Estimated by a model fitted to DFT

α-Al2O3, nearest-neighbour pair of Sn occupying one Al site and a single O vacancy | ML-HSE06 | binding energy (attraction positive) for Sn_Al(0) + v_O(0) → Sn_Al–v_O(0): 2.37 eV